Learned estimates of DFT results (not calculations)

ML-r²SCAN run on Mg₆Sn₂Si (space group Immm, orthorhombic), at 300 K finished: lattice thermal conductivity without isotope scattering = 5.4 W/(m K)
ML-r2SCAN+D3 run on glassy Ge–Sb–Se (23 at.% Ge, 8 at.% Sb and 69 at.% Se) (remark: a learned potential made the glass) finished: formation energy = -0.16 eV/atom
ML-r2SCAN+rVV10 run on K₂Te₂S (space group Cc, monoclinic), (010) facet finished: γ_surf = 0.30 J m-2
ML-HSE06 on a learned potential's paths run on Ag₂CdSiTe₂S₂ (space group C2, monoclinic), Ag diffusion via vacancies, ion charge: 1, path: the easiest finished: activation barrier for hopping = 0.39 eV
ML-r2SCAN with hybrid band edges run on single-layer MoS₂ covered by amorphous Mg₀.₈Ga₀.₂O₁.₁ (remark: a learned potential made the glass; this method failed a lab check) finished: electron barrier height = 2.48 eV
ML-r2SCAN+rVV10 run on K₃Na₅HfGa₆Se₁₅ (space group P2₁, monoclinic) finished: G = 12.5 GPa
ML-HSE06 + SOC run on interface of In₀.₃₇₅Al₀.₃₁₂₅Ga₀.₃₁₂₅P with Al₀.₁₈₇₅Ga₀.₈₁₂₅As₀.₂₅Sb₀.₇₅ grown on Al₀.₆₈₇₅Ga₀.₃₁₂₅As(001) (remark: this method failed a lab check) finished: conduction band offset (Al₀.₁₈₇₅Ga₀.₈₁₂₅As₀.₂₅Sb₀.₇₅ relative to In₀.₃₇₅Al₀.₃₁₂₅Ga₀.₃₁₂₅P) = 0.05 eV
ML-r²SCAN run on film of Hf on c-BN(110) finished: interface energy = 1.33 J m-2